A fitted model's guesses for materials that may not exist.

ML-r²SCAN+rVV10 with HSE06 band edges predicts that a Cu_Cd center in Cd₃BeSe₄ (space group P-43m) (remark: further charges may be stable) has a (+/0) defect level above the top of the valence band of 0.15 eV. ML-HSE06 gives a Mg_Cu center in CaCu₂S₂ (space group P-3m1) (remark: further charges may be stable) a (+/0) defect level above the top of the valence band of 2.44 eV. ML-r²SCAN with HSE06 band edges gives a V_Si center in Na₂MgSi (space group P-43m) (remark: further charges may be stable) a (+/0) defect level above the top of the valence band of 0.50 eV. ML-DD-RSH-CAM gives a Hᵢ center in ScAl₃C₃ (space group P6₃/mmc) (remark: further charges may be stable) a (+/0) defect level above the top of the valence band of 0.70 eV.